Estimates, from a fitted model

Table. ML-estimated Debye characteristic temperature [K].
Ga8Cu5, 333
V0.85Ta0.15, 327
Ca2CuC2Fe2O2, 392
PtSb1.5Sn0.5, 250
Lu2Ni3Ge5, 298
Sn2Sb2Se5, 193
AgBS2, 275
BaGdAgSe3, 206
Ca3Pd2, 237
Li0.88Nb3O1.5N2.5, 444
Sr3BePtS6, 286
LiYSn2, 248
NbC2, 841
SrCdTm2O5, 369
Er2Hf2S7, 282
TbRhC2, 396
Ti3AlSe2, 396
Ba0.4Sr0.6Pb3, 130
Ho4B3C4, 419
As3KZn4, 232
Ir0.9Pt0.1Te2, 202
CsW0.8Pd0.2F6, 163
CaCu2SnS2Se2, 234
LaAg0.6Au0.4Sn2, 217